These calculated values have been blurred a little, so none is exact.

Result for a pair made of Zn replacing In and a H interstitial (Zn_{In}–H_{i}) in cubic InP (F-43m), approximate HSE06 hybrid DFT level, binding energy (neutral defects, energy released on pairing): 1.99 eV.
The value we adopt for the approximate r2SCAN meta-GGA lowest obtained energy ΔE_min at 4.97 Å defect spacing and charge +2, measured from the closest-pair configuration of a pair made of Al replacing Y and a vacancy on the O sublattice (Al_{Y}–V_{O}) in cubic Y2O3 (Ia-3) is 1.32 eV.
Here the lowest obtained energy ΔE_min at 4.43 Å defect spacing and charge -4, measured from the closest-pair configuration for a pair made of C replacing O and Sr replacing Hf (C_{O}–Sr_{Hf}) in ordered Hf0.5Zr0.5O2 (Pc, ordered alloy phase) is given by approximate r2SCAN meta-GGA as about -0.8 eV.
In this work, the partitioning energy (bulk Si0.5Ge0.5 minus bulk Si) for interstitial Cu at the Si0.5Ge0.5/Si(001) interface (sheet concentration of 1.69×10¹⁴ atoms/cm²) (remark: another sort of site lies lower; the alloy is an ordered stand-in) at the approximate r2SCAN meta-GGA level is 0.21 eV.
For a system consisting of a pair made of Cl replacing O and Zn replacing Cu (Cl_{O}–Zn_{Cu}) in cuprite (Cu2O) (remark: the host may rearrange around Cl_O–Zn_Cu(-1); the host may rearrange around Cl_O–Zn_Cu(-2)), the approximate HSE06 hybrid DFT (−/2−) charge transition level above the VBM is 1.90 eV.
For a pair made of F replacing O and Mg replacing Hf (F_{O}–Mg_{Hf}) in HfO2 (Pca2_1) (remark: the host may rearrange around F_O–Mg_Hf(+2); a lower state of F_O–Mg_Hf(+2) may be missing; the host may rearrange around F_O–Mg_Hf(+1)), we find the approximate HSE06 hybrid DFT (2+/+) charge transition level above the VBM to be about 0.32 eV.
With the approximate HSE06 hybrid DFT functional, the segregation energy E_seg from the GaAs interior for F_i at the In0.25Ga0.75As/GaAs(001) heterointerface (sheet concentration of 1.56×10¹⁴ atoms/cm²) works out to about -0.20 eV.
Approximate r2SCAN meta-GGA predicts the segregation energy E_seg from the GaAs interior for Te in place of As at the interface of AlAs on GaAs(001) (1.56×10¹⁴ per cm²) to be about 0.06 eV.
System: H_i at the Al0.25Ga0.75As/GaAs(001) heterointerface (sheet concentration of 1.56×10¹⁴ atoms/cm²); functional: approximate r2SCAN meta-GGA; segregation energy E_seg from the Al0.25Ga0.75As interior: about 0.01 eV.
System: B for Si in plane 1 (site 1, with 1 Ti and 4 Si as neighbours) at a contact of amorphous Ti0.50Si0.50 on Si, sample 23; functional: approximate r²SCAN (Ansatz, on VASP's structure); segregation energy relative to the bulk: about -0.51 eV.
